# A fitted model's guesses for real and hypothetical materials (not first-principles results)

[an ML model of the study of a defect (r2SCAN, against HSE06's band edges)] B2Mo3O12 (space group Pbcn), H_i defect (remark: further charges may be stable): defect formation energy at mid-gap under the most favorable growth conditions = -0.07 eV
[ML-r2SCAN+rVV10] Ti(0001) (P63/mmc) on NaScO2(0001) (R-3m) (remark: this method failed a lab check): separation work = 0.42 J/m^2